Machine-learning estimates, not calculations

| Formula | Theory | Work of separation [J/m2] |
|---|---|---|
| AlP(100)/La2Sn2O7(100) | surrogate r2SCAN+rVV10 | 4.32 |
| CoSi(111)/Ti5Al2C3(0001) | surrogate r2SCAN+rVV10 | 4.99 |
| Mo2B(211)/YP(100) | surrogate r2SCAN+rVV10 | 2.57 |
| HfSi(001)/Y3Ge4(001) | surrogate r2SCAN+rVV10 | 2.1 |